Surrogate-model predictions for known or invented materials:

Crystal & Symmetry & Case & Functional & Formation energy [eV] \\
\hline
LaSc4Al5 & P4/mmm & neutral Sc vacancy defect (Vac_Sc), Sc-rich & ML-r2SCAN & 1.36 \\
ZrPdAs & Pnma & neutral Pd vacancy defect (Vac_Pd), Pd-rich & ML-r2SCAN & 0.91 \\
ScPtZn2 & Fm-3m & neutral Sc vacancy defect (Vac_Sc), Sc-rich & ML-r2SCAN & 1.69 \\
Sc2In(PO4)3 & Imma & neutral O vacancy defect (Vac_O), O-rich & ML-r2SCAN & 4.54 \\
Ag3AlGe2 & P6_3/mmc & neutral Al vacancy defect (Vac_Al), Al-rich & ML-r2SCAN & 0.50 \\
La2Sm4Hf6Zn10Ge5Pd3 & P4/mmm & neutral La vacancy defect (Vac_La), La-rich & ML-r2SCAN & 3.42 \\
NiV2O6 & C222 & neutral V vacancy, V-rich & ML-r2SCAN & 11.15 \\
Ti3AlB8 & P6/mmm & neutral Ti vacancy defect (Vac_Ti), Ti-rich & ML-r2SCAN & 3.90 \\
Ir2Ta9Mg6 & P-62m & neutral Ta vacancy, Ta-rich & ML-r2SCAN & 2.22 \\
MnAu6Zn & P4/mbm & neutral Au vacancy defect (Vac_Au), Au-rich & ML-r2SCAN & 0.54 \\
Os2As2C & P63/mmc & neutral C vacancy, C-rich & ML-r2SCAN & 0.38 \\
Sc10Fe9Si12Ni47 & R3 & neutral Fe vacancy defect (Vac_Fe), Fe-rich & ML-r2SCAN & 1.06 \\
LaPd3 & Pm-3m & neutral Pd vacancy defect (Vac_Pd), Pd-rich & ML-r2SCAN & 1.20 \\
Ca2Pt4AlSi3 & P-4m2 & neutral Ca vacancy defect (Vac_Ca), Ca-rich & ML-r2SCAN & 3.52 \\
CsScSeS & R3m & neutral S vacancy, S-rich & ML-r2SCAN & 4.75 \\
Y2Mo3O12 & P4/mnc & neutral Mo vacancy defect (Vac_Mo), Mo-rich & ML-r2SCAN & 12.08 \\